Neural-network predictions for materials that may not exist (not simulated directly):

Al0.125Ga0.875As/AlP on GaAs(001) / ML-HSE06+SOC (remark: this method failed a lab check) / hole barrier from the first layer into the second: 0.9 eV
tetragonal ThPd₅Au₂ [I4/mmm] / ML-r²SCAN / bulk modulus: 156 GPa
tetragonal PdSi₄Se₈(001) surface [P-4] / ML-RPBE / adsorption energy of O by RPBE: 1.3 eV
rhombohedral SrFe₂Sb₂O₇(0001) surface [R32] / ML-r²SCAN+rVV10 / ionization potential: 4.5 eV